Machine-learning estimates, not calculations

With ML-predicted r²SCAN+rVV10, we obtain for a bcc V(110)/tetragonal Mo₅Si₃(101) junction an interface separation energy of 5.08 J/m^2. Calculations on a film of K(110) on La₂SiO₅(100) with ML-predicted r²SCAN+rVV10 (remark: this method failed a lab check: a work of adhesion's change between two substrates) yield a work of interfacial separation per unit area of 0.56 J/m^2. Calculations on a β′-NbRu(101)/hexagonal CuScO₂(10-10) junction with ML-predicted r²SCAN+rVV10 (remark: this method failed a lab check: work of separation) yield an interface separation energy of 1.87 J/m^2. Calculations on a 413 MAX phase AlTi₄N₃(0001)/CdSb-type ZnAs(100) junction with ML-predicted r²SCAN+rVV10 (remark: this method failed a lab check: work of separation) yield an interface separation energy of 3.1 J/m^2. With ML-predicted r²SCAN+rVV10, we obtain for a L12 Ni₃Si(100)/cubic LaRu₂(100) junction an interface separation energy of 3.82 J/m^2. Calculations on a hexagonal Cd(0001)/monoclinic Pt₆Si₅(001) junction with ML-predicted r²SCAN+rVV10 yield an interface separation energy of 2.12 J/m^2. With ML-predicted r²SCAN+rVV10, we obtain for an orthorhombic Pd₇Se₄(010)/bcc W(110) junction an interface separation energy of 3.45 J/m^2. With ML-predicted r²SCAN+rVV10, we obtain for Pmmn CuTe(001) on P-421c Pd4S(001) an interface separation energy of 1.63 J/m^2. With ML-predicted r²SCAN+rVV10, we obtain for Pnma Ni2Si(001) on Fm-3m RbBr(100) (remark: this method failed a lab check: work of separation) an interface separation energy of 0.63 J/m^2. With ML-predicted r²SCAN+rVV10, we obtain for a film of Mo(110) on LaPO₄(010) (remark: this method failed a lab check: a work of adhesion's change between two substrates) a work of interfacial separation per unit area of 1.02 J/m^2. Calculations on a fcc Th(100)/orthorhombic BiVO₄(010) junction with ML-predicted r²SCAN+rVV10 (remark: this method failed a lab check: work of separation) yield an interface separation energy of 2.93 J/m^2. Calculations on Pnma NiGe(101) on Pm-3m HoMg(110) with ML-predicted r²SCAN+rVV10 yield an interface separation energy of 2.88 J/m^2. Calculations on a cubic YH₂(111)/trigonal PtSe₂(0001) junction with ML-predicted r²SCAN+rVV10 yield an interface separation energy of 1.66 J/m^2. Calculations on Im-3m Li(110) on I-4 Zr3Te(100) with ML-predicted r²SCAN+rVV10 yield an interface separation energy of 1.54 J/m^2. With ML-predicted r²SCAN+rVV10, we obtain for Amm2 BaTiO3(100) on I-42m Cu2CdSnS4(001) an interface separation energy of 0.87 J/m^2. Calculations on I-42d CuAlTe2(110) on P42/mnm GeO2(100) with ML-predicted r²SCAN+rVV10 yield an interface separation energy of 0.68 J/m^2.